Calculated results with some random noise added

| compound | symmetry | system | theory | remark | result |
|---|---|---|---|---|---|
| cubic O3Sc2 | #206 | nearest-neighbor H_i–H_i pair | approximate HSE06 | - | binding energy of the complex (positive if bound) for E_F at midgap -0.33 eV |
| C | Fd-3m | B on C's site next to O on C's site | approximate HSE06 | - | (-/0) defect level above the top of the valence band 3.93 eV |
| tetragonal O4SiZr | #141 | interstitial chlorine diffusion, zircon-type, -1 charge state | approximate HSE06 | In r2SCAN a form with the displaced host atom further from the guest, or the host further rearranged, lies up to 0.5 eV below the lowest compact form | migration barrier height along [0 0 1] 0.2 eV |
| BN | F-43m | C on B's site next to C on N's site | approximate HSE06 | - | binding energy of the complex (positive if bound) for C_B⁺ + C_N⁰ → (C_B-C_N)⁺ 1.29 eV |